Task: estimate the ML-r²SCAN+rVV10 result for 73.4HfO2·20.3Y2O3·6.3Bi2O3 glass (remark: a learned potential made the glass).
Answer: mass density (ρ) 8.13 g/cc

Task: estimate the ML-r²SCAN+rVV10 result for amorphous Si69Hf18Zr13 oxide (remark: a learned potential made the glass).
Answer: mass density (ρ) 3.67 g/cc

Q: What does ML-r²SCAN+rVV10 give for amorphous Ge29Sb33Zr38 (remark: a learned potential made the glass)?
A: The mass density (ρ) is 6.50 g/cc.

Q: What does ML-r²SCAN+rVV10 give for W14Si44Te11S31 glass (remark: a learned potential made the glass)?
A: The mass density (ρ) is 3.97 g/cc.

Q: What does ML-r²SCAN+rVV10 give for Ge34Te6Se60 glass (remark: a learned potential made the glass)?
A: The mass density (ρ) is 4.30 g/cc.

Task: estimate the ML-r2SCAN meta-GGA result for non-crystalline Co63Al11B26 (remark: a learned potential made the glass).
Answer: mass density (ρ) 7.40 g/cc

Q: What does ML-r²SCAN+rVV10 give for 78TiO2·12.2Ta2O5·9.8La2O3 glass (remark: a learned potential made the glass)?
A: The mass density (ρ) is 5.38 g/cc.

Task: estimate the ML-r²SCAN+rVV10 result for amorphous Si67Al33 oxynitride with 45% N (remark: a learned potential made the glass).
Answer: mass density (ρ) 2.87 g/cc

Q: What does ML-r2SCAN meta-GGA give for amorphous Ta53Ti47 (remark: a learned potential made the glass)?
A: The mass density (ρ) is 11.08 g/cc.

Task: estimate the ML-r²SCAN+rVV10 result for 79.5SiO2·10.8P2O5·9.6Al2O3 glass (remark: a learned potential made the glass).
Answer: mass density (ρ) 2.29 g/cc

Task: estimate the ML-r²SCAN+rVV10 result for Si0.41Al0.3La0.29O1.137N0.379 glass (remark: a learned potential made the glass).
Answer: mass density (ρ) 4.13 g/cc

Q: What does ML-r2SCAN meta-GGA give for amorphous Fe85Ba15 (remark: a learned potential made the glass)?
A: The mass density (ρ) is 6.39 g/cc.

Q: What does ML-r²SCAN+rVV10 give for 68.4ZrO2·22.4Ta2O5·9.2Nb2O5 glass (remark: a learned potential made the glass)?
A: The mass density (ρ) is 6.25 g/cc.

Q: What does ML-r2SCAN meta-GGA give for amorphous Fe49P22Bi29 (remark: a learned potential made the glass)?
A: The mass density (ρ) is 8.22 g/cc.

Task: estimate the ML-r²SCAN+rVV10 result for amorphous Sc80Si11La9 oxide (remark: a learned potential made the glass).
Answer: mass density (ρ) 4.01 g/cc

Q: What does ML-r²SCAN+rVV10 give for 45.4B2O3·41.5SiO2·8.5Al2O3·4.6CaO glass (remark: a learned potential made the glass)?
A: The mass density (ρ) is 2.07 g/cc.

Q: What does ML-r²SCAN+rVV10 give for 76.2Al2O3·14.3In2O3·9.5CaO glass (remark: a learned potential made the glass)?
A: The mass density (ρ) is 3.77 g/cc.

Q: What does ML-r²SCAN+rVV10 give for amorphous Sn41B24Zn23In12 oxide (remark: a learned potential made the glass)?
A: The mass density (ρ) is 5.65 g/cc.

Task: estimate the ML-r²SCAN+rVV10 result for 25.8Al2O3·31.4HfO2·28.9BaO·13.8ZrO2 glass (remark: a learned potential made the glass).
Answer: mass density (ρ) 5.54 g/cc

Q: What does ML-r²SCAN+rVV10 give for amorphous Bi48Si46La6 oxide (remark: a learned potential made the glass)?
A: The mass density (ρ) is 6.02 g/cc.

Q: What does ML-r²SCAN+rVV10 give for Y0.72Na0.28O0.312N0.605 glass (remark: a learned potential made the glass)?
A: The mass density (ρ) is 4.41 g/cc.

Task: estimate the ML-r²SCAN+rVV10 result for Y0.58Al0.28Si0.14O1.303N0.178 glass (remark: a learned potential made the glass).
Answer: mass density (ρ) 4.36 g/cc

Task: estimate the ML-r²SCAN+rVV10 result for Bi41Sb5Te45S9 glass (remark: a learned potential made the glass).
Answer: mass density (ρ) 6.51 g/cc

Task: estimate the ML-r²SCAN+rVV10 result for Si0.57Ba0.27B0.16O1.042N0.405 glass (remark: a learned potential made the glass).
Answer: mass density (ρ) 3.51 g/cc